Estimates from a network trained on simulations for known or invented materials:

When Zr₄GeC₃ (space group P6₃/mmc) is calculated with ML-r²SCAN, the elastic constant C12 is 93 GPa.

When Mg₆Nb₂V₄O₂₁ (space group Immm) is calculated with ML-r²SCAN, the elastic constant C12 is 84 GPa.

When LaPt₃MgB (space group P6/mmm) is calculated with ML-r²SCAN, the elastic constant C12 is 96 GPa.

When CsAgSe₆ (space group P-1) is calculated with ML-r²SCAN+rVV10, the elastic constant C12 is 13 GPa.

We ran ML-r²SCAN on Li₇Sb₂ (space group P-3m1) and found that its elastic constant C12 is 14 GPa.

When K₂Na₂SO (space group I4/mcm) is calculated with ML-r²SCAN, the elastic constant C12 is 17 GPa.

We ran ML-r²SCAN+U on SrNdCo2O6 (space group P4/mmm) and found that its elastic constant C12 is 116 GPa.

When Ba₂RhTeO₆ (space group R-3m) is calculated with ML-r²SCAN, the elastic constant C12 is 81 GPa.